Wherever a method is named below, the value is a machine-learned estimate of what it would give, not a calculation or measurement. Some random noise has been added.

Turning to the WSi2 (MoSi2 type)/SiGe(001) heterointerface hosting a single In atom replacing Si (remark: an idealized interface), the surrogate r2SCAN interfacial segregation energy (energy at the preferred interface site, taking the semiconductor interior as zero) amounts to -1.03 eV.
The table lists the surrogate r2SCAN bulk-to-interface segregation energy for Zn at an interstitial site at the boundary between Si(001) and a film of Zr3In (relaxed from COD 1539279) (remark: an idealized interface) as -2.61 eV.
Property: attachment energy (one extra neutral interstitial joining a neutral cluster, positive if bound); system: a single O interstitial bound to a monovacancy with one Sn substituted in its first shell in silicon; surrogate HSE06 value: about 1.82 eV.
System: SiGe, ordered as zinc blende (the real alloy is random) containing Ta at an interstitial site and a single Li atom replacing Ge as nearest neighbours; functional: surrogate HSE06; defect-pair binding energy (all species neutral, positive for attraction): 3.1 eV.
